Surrogate-model predictions

monoclinic HfO2, vacancy left by a missing O atom next to Mo at a site normally held by Hf by ML-HSE06 (remark: shallow levels aren't counted) => transition level above valence band (-1/-2) 4.89 eV